Machine-learning estimates, not calculations

Formula & Method & Remark & Interfacial work of separation [J/m2] \\
\hline
Sc$_2$C(0001) (P$\bar{3}$m1) on a Nb$_{21}$S$_8$(100) (I4/m) substrate & ML-r2SCAN+rVV10 & - & 2.79 \\
Fm-3m ScS(100) on Fm-3m Pb(111) & ML-r2SCAN+rVV10 & - & 0.63 \\
TiSi$_2$(010) (Fddd) on a Bi$_2$GeTe$_4$(0001) (R$\bar{3}$m) substrate & ML-r2SCAN+rVV10 & this method failed a lab check: work of separation & 0.85 \\
Ce(001)/MgCO$_3$(10$\bar{1}$4) stack & ML-r2SCAN+rVV10 & this method failed a lab check: a work of adhesion's change between two substrates & 0.64 \\
TiSi$_2$(001) (Cmcm) on a Mg$_2$Sn(111) (Fm$\bar{3}$m) substrate & ML-r2SCAN+rVV10 & this method failed a lab check: work of separation & 0.95 \\
TiN(100) (Fm$\bar{3}$m) on an AcH$_2$(110) (Fm$\bar{3}$m) substrate & ML-r2SCAN+rVV10 & - & 1.21 \\
Fm-3m PbS(111) on P-421m AgYTe2(001) & ML-r2SCAN+rVV10 & - & 0.27 \\
Rh(100) (Fm$\bar{3}$m) on a Pt$_2$Ge(10$\bar{1}$0) (P$\bar{6}$2m) substrate & ML-r2SCAN+rVV10 & - & 3.97 \\